Rough figures, taken from calculations and perturbed at random

When a substitutional yttrium impurity at the hafnium site complexed with a substitutional yttrium impurity at the hafnium site (Y_Hf–Y_Hf) in polar orthorhombic hafnia [Pca21, No. 29] is calculated with approximate HSE06, the binding energy (positive if they attract) (between neutral defects) is 0.13 eV.